ML estimates (not calculations):

Within ML-r2SCAN+rVV10, Cs10Te4Se (I4/m) is found to have a modulus of rigidity of 6 GPa.

Within ML-r2SCAN+rVV10, MgHgF4 (P21/c) is found to have a modulus of rigidity of 30 GPa.

VMoS2 (P63/mmc, #194) was studied in ML-r2SCAN, where its modulus of rigidity equals 84 GPa.

Within ML-r2SCAN, Sc3GaSiAg6Pd2 (Cm, #8) is found to have a modulus of rigidity of 34 GPa.

Within ML-r2SCAN, U3V2Ti (P4/mmm, #123) is found to have a modulus of rigidity of 67 GPa.

Ra2SrSi6O12N2 (P-3) was studied in ML-r2SCAN, where its modulus of rigidity equals 48 GPa.

Within ML-LDA, Sc2HfY2C4 (I4/m, #87) is found to have a modulus of rigidity of 73 GPa.

Al15RhN12As4 (R3m, #160) was studied in ML-r2SCAN+rVV10, where its modulus of rigidity equals 91 GPa.

AlWTi2 (Cmcm, #63) was studied in ML-r2SCAN, where its modulus of rigidity equals 75 GPa.

Within ML-r2SCAN+rVV10, Nb2RaO2F8 (P-1, #2) is found to have a modulus of rigidity of 24 GPa.

V4Ni2O9 (Cc, #9) was studied in ML-r2SCAN+U+rVV10, where its modulus of rigidity equals 87 GPa.

Al2Cu3 (P-3m1, #164) was studied in ML-r2SCAN, where its modulus of rigidity equals 57 GPa.

Within ML-r2SCAN, Gd2Cu2TeCO10 (R3m) is found to have a modulus of rigidity of 40 GPa.

Ba3Al2Ag2Rh3F23 (P-1) was studied in ML-r2SCAN, where its modulus of rigidity equals 25 GPa.

Within ML-r2SCAN, CaTeO4 (P21/c) is found to have a modulus of rigidity of 63 GPa.

Within ML-r2SCAN, TiFeMn6 (Pm-3, #200) is found to have a modulus of rigidity of 65 GPa.